| compound | space group | system | functional | result |
|---|---|---|---|---|
| InScO₃ | C2/m | neutral O vacancy, O-rich chemical potentials | ML-r²SCAN+rVV10 | formation enthalpy 4.54 eV |
| Ga2NiRuO6 | R-3 | - | ML-DFT-HSE06 | predicted band-gap energy 1.87 eV |